Predictions of a model fitted to DFT for known or invented materials (not simulated directly)

With ML-r²SCAN with HSE06 band edges, we obtain for the point defect O_i in AgGaO2 [R-3m] (remark: further charges may be stable) a transition level above valence band (+1/0) of 0.79 eV.
Calculations on the point defect Tm_Ca in Ca5CuO6 [C2/m] with ML-r²SCAN with HSE06 band edges (remark: further charges may be stable; 4f levels left out) yield a transition level above valence band (+1/0) of 2.73 eV.
With ML-DD-RSH-CAM, we obtain for the point defect v_P in CdSiAsP [Cc] (remark: further charges may be stable) a transition level above valence band (+1/0) of 0.64 eV.
Calculations on the point defect v_B in CaMgB14 [Imma] with ML-HSE06 hybrid DFT (remark: further charges may be stable) yield a transition level above valence band (+1/0) of 1.03 eV.
With ML-DD-RSH-CAM, we obtain for the point defect F_S in CdS [Fm-3m] (remark: further charges may be stable) a transition level above valence band (+1/0) of 1.52 eV.
With ML-HSE06 hybrid DFT, we obtain for the point defect Al_Be in BeSnAsP [I212121] (remark: further charges may be stable) a transition level above valence band (+1/0) of 1.34 eV.
With ML-r²SCAN+rVV10 with HSE06 band edges, we obtain for Co on Bi's site in Sm3Au3Bi4 [I-43d] (remark: further charges may be stable; 4f levels left out) a transition level above valence band (+1/0) of 0.10 eV.
With ML-r²SCAN with HSE06 band edges, we obtain for the point defect v_F in BiSF [P4/nmm] (remark: further charges may be stable) a transition level above valence band (+1/0) of 2.02 eV.
Calculations on the point defect Pm_Cu in Cu2CdSiP4 [Pmn21] with ML-r²SCAN with HSE06 band edges (remark: further charges may be stable; 4f levels left out) yield a transition level above valence band (+1/0) of 1.06 eV.
With ML-r²SCAN+rVV10 with HSE06 band edges, we obtain for the point defect Sr_Rb in Rb2PtCl6 [Fm-3m] (remark: further charges may be stable) a transition level above valence band (+1/0) of 2.15 eV.
Calculations on Sb on Ge's site in GeS2 [P42/nmc] with ML-HSE06 hybrid DFT (remark: further charges may be stable) yield a transition level above valence band (+1/0) of 1.21 eV.
Calculations on O vacancy in Ba2CdWO6 [I4/m] with ML-HSE06 hybrid DFT (remark: further charges may be stable) yield a transition level above valence band (+1/0) of 3.28 eV.
With ML-r²SCAN with HSE06 band edges, we obtain for the point defect Cl_O in Ag2CdO4 [I41/a] (remark: further charges may be stable) a transition level above valence band (+1/0) of 1.90 eV.
With ML-r²SCAN with HSE06 band edges, we obtain for the point defect O_i in Cs6K2BaTi2O9 [P-1] (remark: further charges may be stable) a transition level above valence band (+1/0) of 0.38 eV.
With ML-r²SCAN with HSE06 band edges, we obtain for Cl on O's site in LaOCl [P4/nmm] (remark: further charges may be stable) a transition level above valence band (+1/0) of 5.43 eV.
With ML-r²SCAN with HSE06 band edges, we obtain for the point defect Li_i in ScVO4 [I41/a] (remark: further charges may be stable) a transition level above valence band (+1/0) of 2.93 eV.